Note: every value here is a machine-learned estimate of the named method's result; none was calculated or measured. Some random noise has been added.

In this work, the trap binding energy (last interstitial only, all species neutral, positive if trapped) for the vacancy-centred SeV cluster in diamond cubic Si (Fd-3m) after capturing one Ta atom in an interstitial position at the ML-estimated HSE06 hybrid DFT level is about 3.4 eV.
Here the interstitial detachment energy (cost of moving the added interstitial far from the cluster, all species neutral) for silicon (Si) containing the Au interstitial attached to a vacancy whose nearest neighbours include two Ge is given by ML-estimated HSE06 hybrid DFT as 5.7 eV.
The ML-estimated HSE06 hybrid DFT number for the binding energy of the complex (positive if bound) for neutral pair from neutral constituents of a nearest-neighbor Pd<sub>i</sub>–Mn<sub>Si</sub> pair in HfSiO<sub>4</sub> (I4<sub>1</sub>/amd, No. 141) is 5.2 eV.
The ML-estimated HSE06 hybrid DFT binding energy (positive if they attract) (between neutral defects) for substitutional bismuth on the indium site paired with tantalum in an interstitial position in zinc-blende InP (F-43m, #216) is about 0.68 eV.
The ML-estimated r2SCAN meta-GGA result for the minimum segregation energy (interface minus semiconductor interior, at the most favourable site) of the W_i defect at the interface of CoAl on Si (001) (remark: an idealized interface) is -2.79 eV.
For S on O's site next to Sn on Ti's site in rutile TiO2 (P42/mnm), the ML-estimated HSE06 hybrid DFT association energy for neutral defects (positive = bound) is about 0.34 eV.
